Surrogate-model predictions

surrogate r2SCAN+rVV10 predicts that Fd-3m YRh2(111) on Fd-3m NdMg2(111) has a separation work of 2.9 J/m2.
surrogate r2SCAN+rVV10 predicts that P41212 SiO2(101) on R-3m CdCl2(0001) has a separation work of 1.2 J/m2.
surrogate r2SCAN+rVV10 gives Hf(0001) deposited on Al-terminated 211 MAX-type Ti2AlN(0001) (remark: this method has passed no lab check, and failed one on pairs that react) an ideal work of separation (W_sep) of 3.6 J/m2.
surrogate r2SCAN+rVV10 predicts that P-6m2 MoP(10-11) on R-3 Y6WO12(10-11) (remark: this method failed a lab check: work of separation) has a separation work of 1.9 J/m2.
surrogate r2SCAN+rVV10 predicts that Fm-3m NaCl(100) on Fm-3m Na2S(110) has a separation work of 0.3 J/m2.
surrogate r2SCAN+rVV10 gives Fm-3m HfN(100) on R-3 MgTiO3(01-12) (remark: this method failed a lab check: work of separation) a separation work of 1.5 J/m2.
surrogate r2SCAN+rVV10 gives P-6m2 ZrTe(10-10) on C2/m Ni3Sn4(001) a separation work of 0.9 J/m2.
surrogate r2SCAN+rVV10 gives P4/mmm TaRu(101) on I-42d AgAlTe2(110) (remark: this method failed a lab check: work of separation) a separation work of 2 J/m2.
surrogate r2SCAN+rVV10 predicts that Fd-3m LaPt2(111) on P63/mmc Hf3Al3C5(0001) has a separation work of 3.3 J/m2.
surrogate r2SCAN+rVV10 predicts that P-3m1 Ta2C(10-10) on Pnma ZrGe(001) has a separation work of 3.9 J/m2.
surrogate r2SCAN+rVV10 gives P63/mmc NbSe2(0001) on Pm-3m TiTc(111) a separation work of 2.4 J/m2.
surrogate r2SCAN+rVV10 gives P6/mmm YCu5(10-10) on P4/nmm NdOBr(001) (remark: this method failed a lab check: work of separation) a separation work of 0.6 J/m2.
surrogate r2SCAN+rVV10 predicts that Fm-3m Pt(111) on Fddd RuAl2(101) (remark: this method failed a lab check: work of separation) has a separation work of 4.9 J/m2.
surrogate r2SCAN+rVV10 predicts that Fm-3m Ir(111) on Fm-3m Ni(111) has a separation work of 4.9 J/m2.
surrogate r2SCAN+rVV10 gives P6/mmm VB2(10-11) on P4mm BaTiO3(110) (remark: this method failed a lab check: work of separation) a separation work of 1.3 J/m2.
surrogate r2SCAN+rVV10 gives I4/m Nb5Se4(110) on Pm-3m YPt3(110) a separation work of 2.4 J/m2.